These calculated values have been blurred a little, so none is exact

compound, space group, case, functional, remark, result
monoclinic HfO₂, P2₁/c, Zr(Hf)–W(Hf) complex, approximate DFT-HSE06, some electrons of W_Hf–Zr_Hf(-3) may be the host's own; some electrons of W_Hf(-3) may be the host's own, binding energy (positive if they attract) (W_Hf(-3) + Zr_Hf(0) → W_Hf–Zr_Hf(-3)) 0.44 eV
α-Al2O3, R-3c, Hf on Al's site next to N on O's site, approximate DFT-HSE06, -, binding energy (positive if they attract) (Hf_Al(+1) + N_O(0) → Hf_Al–N_O(+1)) 0.22 eV
CSi, F4̄3m, "Inᵢ migration, 3C, charge state +3", approximate DFT-r2SCAN, -, migration barrier (in all three dimensions) 3.3 eV
beta-Ga₂O₃, C2/m, N(O)–Li(Ga) complex, approximate DFT-HSE06, -, binding energy (positive if they attract) (Li_Ga(0) + N_O(+2) → Li_Ga–N_O(+2)) 3.29 eV
diamond cubic Si, Fd-3m, S on Si's site next to interstitial Si, approximate DFT-HSE06, S_Si–Si_i(0) has rearranged away from the named sites, binding energy (positive if they attract) (between neutral defects) 4.25 eV
monoclinic O₂Zr, -, N(O)–Ge(Zr) complex, approximate DFT-HSE06, -, transition level above valence band (+4/+3) 1.48 eV